Estimates for ideal, clean interfaces

Co$_2$FeAl(110) on a rock-salt niobium nitride (100) substrate
functional: surrogate r2SCAN+rVV10
work of interfacial separation: 2.7 J/m²

Y(0001) on Ta-ended TaB2(0001) (aluminium diboride structure)
functional: surrogate r2SCAN+rVV10
remark: this method has passed no lab check, and failed one on pairs that react
work of separation (WoS): 3.34 J/m²

boron arsenide (110) on a monoclinic bismuth vanadate (11-1) substrate
functional: surrogate r2SCAN+rVV10
work of interfacial separation: 1.28 J/m²

zinc telluride (110) on a ruthenium diselenide (100) substrate
functional: surrogate r2SCAN+rVV10
work of interfacial separation: 0.73 J/m²

magnesium(0001) on a gallium telluride (20-1) substrate
functional: surrogate r2SCAN+rVV10
remark: this method failed a lab check: work of separation
work of interfacial separation: 0.28 J/m²

zirconium digermanide (010) on a lanthanum dihydride (110) substrate
functional: surrogate r2SCAN+rVV10
work of interfacial separation: 2.1 J/m²

Mo$_3$Al$_2$C(100) on a V$_3$Ge(100) substrate
functional: surrogate r2SCAN+rVV10
work of interfacial separation: 4.87 J/m²

Fm-3m Cu(110) on P-62m Pd2Si(11-21)
functional: surrogate r2SCAN+rVV10
work of interfacial separation: 2.93 J/m²

magnesium(0001) on a NiMnSb(111) substrate
functional: surrogate r2SCAN+rVV10
work of interfacial separation: 1.98 J/m²

niobium diboride (0001) on a barium chloride (001) substrate
functional: surrogate r2SCAN+rVV10
remark: this method failed a lab check: work of separation
work of interfacial separation: 0.7 J/m²

Fddd Ag2SO4(011) on R-3m KLaTe2(10-14)
functional: surrogate r2SCAN+rVV10
work of interfacial separation: 0.99 J/m²

tungsten disilicide (110) on a dicesium trisulfide (110) substrate
functional: surrogate r2SCAN+rVV10
remark: this method failed a lab check: work of separation
work of interfacial separation: 0.79 J/m²